Task: estimate the ML-r2SCAN and r2SCAN+rVV10 result for P4Pd2PtS2 (space group No. 14).
Answer: electronic permittivity 13.6

Task: estimate the ML-DFT (r2SCAN) result for the (130) face of Al2GaPd5 (space group No. 65).
Answer: work function 4.66 eV